Every entry in this file is a machine-learned estimate of what the listed functional would return, not a calculated or measured result. Some random noise has been added.

The short answer is that the ML-estimated HSE06 binding energy (energy cost of separating the pair) for neutral defects for Ni on Si's site next to interstitial Al in zinc-blende SiGe (F-43m, an ordered alloy) is 2.26 eV.
For In(101)/Ta-terminated TaB<sub>2</sub>(0001) (aluminium diboride type) with 4.0e14 atoms/cm² of oxygen between film and substrate (remark: not checked against measurements), the relaxed film-substrate work of separation at the ML-estimated r2SCAN level of theory is 1.39 J/m^2.
ML-estimated r2SCAN | Ru(0001) bonded to MoO<sub>2</sub>(100) (tugarinovite type) with 12.2 atoms/nm² of sulfur in between (remark: not checked against measurements) | interfacial work of separation (both surfaces relaxed, impurity retained by the one that binds it more strongly) | 0.15 J/m^2
According to ML-estimated r2SCAN, the work of separation for Au(111) in contact with ZrO<sub>2</sub>(001) (baddeleyite structure) across an interface containing an amount of sulfur equivalent to 1/3 ML (remark: not checked against measurements) equals 0.1 J/m^2.
Property: complex binding energy for neutral pair from neutral constituents (> 0 is attractive); system: a vacancy on the Ga sublattice paired with vanadium on the Ga site in beta-Ga2O3; ML-estimated HSE06 value: about 4.9 eV.
ML-estimated HSE06 trapping energy (energy released when the neutral cluster binds one more neutral interstitial) for the manganese interstitial held at a single As2V defect in diamond-cubic Ge (Fd-3m): 3.65 eV.
For a single tungsten interstitial attached to a monovacancy with one Sn substituted in its first shell in diamond cubic Si (Fd-3m), the ML-estimated HSE06 neutral-interstitial binding energy is 2.55 eV.
With the ML-estimated r2SCAN functional, the relaxed work of adhesion for the Sn(100)/TiSi(001) (FeB type) junction incorporating boron at a coverage of 0.62 ML (remark: not checked against measurements) works out to 1.10 J/m^2.
The ML-estimated HSE06 prediction for the defect-pair binding energy of an extra silver atom on the monolayer with an adsorbed carbon atom as its nearest neighbour in ML WS<sub>2</sub> (remark: all defects neutral) is about 1.3 eV.
The ML-estimated HSE06 value of the complex binding energy for neutral pair from neutral constituents (> 0 is attractive) for a silver–gallium defect pair (Agᵢ–Ga_Ce) in fluorite CeO₂ is about 1.94 eV.
For a system consisting of the NbSi<sub>2</sub>/SiGe(001) heterointerface hosting the boron-on-Si substitution (remark: an idealized interface), the ML-estimated r2SCAN segregation energy is -0.3 eV.
Our ML-estimated HSE06 estimate of the pair binding energy (neutral defects, > 0 is attractive) for a H–Co defect pair (H<sub>C</sub>–Co<sub>i</sub>) in 4H-carborundum is about 4.8 eV.
The table lists the ML-estimated r2SCAN relaxed work of adhesion for the Re(0001)/Pb-terminated PbTiO<sub>3</sub>(100) (tetragonal perovskite type) boundary decorated with a sheet density of 6.1e14 nitrogen atoms per cm² (remark: not checked against measurements) as 0.3 J/m^2.
